Estimates for ideal, clean interfaces

Formula & Theory & Remark & Result \\
\hline
I4/mcm Ta2Ni(110)/P4/nmm lanthanum oxybromide (001) stack & ML-estimated r²SCAN+rVV10 & this method failed a lab check: work of separation & work of separation (WoS) 0.91 J/m^2 \\
I-43d yttrium sesquicarbide (100)/Pm-3m niobium monoxide (100) stack & ML-estimated r²SCAN+rVV10 & - & work of separation (WoS) 2.56 J/m^2 \\
Pm-3m YMg(110)/P-3m1 tantalum hemicarbide (01-11) stack & ML-estimated r²SCAN+rVV10 & - & work of separation (WoS) 2.66 J/m^2 \\
Fm-3m lanthanum monosulfide (100)/Pm-3m MgPd(100) stack & ML-estimated r²SCAN+rVV10 & - & work of separation (WoS) 2.1 J/m^2 \\
P63/mmc titanium(0001)/Im-3m lithium(110) stack & ML-estimated r²SCAN+rVV10 & - & work of separation (WoS) 1.99 J/m^2 \\
Cmcm Zr3AlN(010)/C2/m Nb2Se(100) stack & ML-estimated r²SCAN+rVV10 & - & work of separation (WoS) 3.31 J/m^2 \\
R-3c chromia(01-12)/Fm-3m rubidium sulfide (111) stack & ML-estimated r²SCAN+rVV10 & - & work of separation (WoS) 0.48 J/m^2 \\
P63/mmc hafnium(0001)/P4/mmm platinum manganese (001) stack & ML-estimated r²SCAN+rVV10 & - & work of separation (WoS) 4.43 J/m^2 \\
P63/mmc Nb2GaC(0001) on Cmcm CaTi2O4(021) & ML-estimated r²SCAN+rVV10 & - & work of separation (WoS) 3.4 J/m^2 \\
I4/mcm Ir3Si(101)/C2/m yttrium disilicate (110) stack & ML-estimated r²SCAN+rVV10 & this method failed a lab check: work of separation & work of separation (WoS) 1.22 J/m^2 \\
P63/mmc niobium diselenide (0001)/P4/mmm NbIr(101) stack & ML-estimated r²SCAN+rVV10 & - & work of separation (WoS) 2.16 J/m^2 \\
antimony(0001) in contact with Al-terminated lithium aluminate (101) (γ-LiAlO2 type) & ML-estimated r²SCAN+rVV10 & this method failed a lab check: a work of adhesion's change between two substrates & interfacial cleavage energy 0.37 J/m^2 \\
Fm-3m dysprosium dihydride (111)/Fdd2 Ba3P4(010) stack & ML-estimated r²SCAN+rVV10 & this method failed a lab check: work of separation & work of separation (WoS) 0.92 J/m^2 \\
P63/mmc InGaO3(0001) on Fdd2 PdF4(110) & ML-estimated r²SCAN+rVV10 & - & work of separation (WoS) 1.93 J/m^2 \\
Fddd titanium disilicide (001)/Pm-3m MgAg(111) stack & ML-estimated r²SCAN+rVV10 & - & work of separation (WoS) 2.17 J/m^2 \\
P-3m1 platinum diselenide (0001)/R-3m Sb2Te2Se(0001) stack & ML-estimated r²SCAN+rVV10 & this method failed a lab check: work of separation & work of separation (WoS) 0.31 J/m^2 \\
Pnma zirconium monogermanide (001)/F-43m aluminum phosphide (110) stack & ML-estimated r²SCAN+rVV10 & this method failed a lab check: work of separation & work of separation (WoS) 1.4 J/m^2 \\
P4/mmm CoPt(001)/R-3m barium hexafluorotitanate (01-12) stack & ML-estimated r²SCAN+rVV10 & this method failed a lab check: work of separation & work of separation (WoS) 0.5 J/m^2 \\
I4/mcm Pt3Ge(112) on Pnma GeSe(001) & ML-estimated r²SCAN+rVV10 & this method failed a lab check: work of separation & work of separation (WoS) 1.2 J/m^2 \\
Pm-3m YPd3(100)/I41/a barium tungstate (001) stack & ML-estimated r²SCAN+rVV10 & this method failed a lab check: work of separation & work of separation (WoS) 1.23 J/m^2 \\
P4/nmm NdSF(001)/P-3m1 calcium iodide (0001) stack & ML-estimated r²SCAN+rVV10 & - & work of separation (WoS) 0.19 J/m^2 \\
P63/mmc trititanium aluminide (0001)/Fm-3m strontium fluoride (110) stack & ML-estimated r²SCAN+rVV10 & this method failed a lab check: work of separation & work of separation (WoS) 0.72 J/m^2 \\
Fd-3m ZrW2(100)/Fm-3m cesium zirconium chloride (100) stack & ML-estimated r²SCAN+rVV10 & this method failed a lab check: work of separation & work of separation (WoS) 0.55 J/m^2 \\
cobalt aluminide (110) in contact with ruthenium monosilicide (110) (caesium chloride type) & ML-estimated r²SCAN+rVV10 & this method has passed no lab check, and failed one on pairs that react & interfacial cleavage energy 4.22 J/m^2 \\